Estimates, from a fitted model

# ML-estimated Debye temperature [kelvin]; ML-estimated Young modulus [GPa]; ML-estimated volume per atom [Å³]
InAs4Te7 is 181 49.0 28
Ba4Si4Ga4Ge is 293 85 27
Ca3Cr2Ti3O12 is 654 235 11.1
Dy4PRu is 226 97 24
Fe6YSi6 (Cmcm, #63) is 631 287 12.7
V0.21Nb0.79 is 273 101 17.3
PbNi2 is 214 98 14.7
Ru7La3 is 170 74 19.0
Cr2P3S9 is 258 44.2 21
Zn0.96Co0.003Cu0.027Pb0.01CO3 is 521 132 9.5
AgErO2 is 271 97 15.9
Sr2LiTlSi2 is 268 74 25
CdMg2O is 343 84 15.6
NbAlPd2 is 216 119 15.2
Hf0.1Al0.9 is 413 123 17.1
CuGe1.94Co0.06 is 331 113 16.4